These calculated values have been blurred a little, so none is exact

formula; case; theory; remark; binding energy of the complex formed via P_Si(+1) + v_Si(-3) → P_Si–v_Si(-2) [eV]
4H-SiC; one P atom in place of a host Si atom as a nearest neighbour of a vacancy left by a missing Si atom; approximate HSE06; "P_Si–v_Si can rearrange into a lower defect; v_Si can rearrange into a lower defect"; 1.23